Machine-learning estimates, not calculations

surrogate r2SCAN+rVV10 run on Im-3m Ir3Ge7(110) on F-43m ScPdSb(110) (remark: this method failed a lab check: work of separation) finished: work of separation = 2.19 J/m²
surrogate r2SCAN+rVV10 run on hexagonal V2AlC (0001) on top of cubic Co2FeAl (110) finished: work of separation = 5.31 J/m²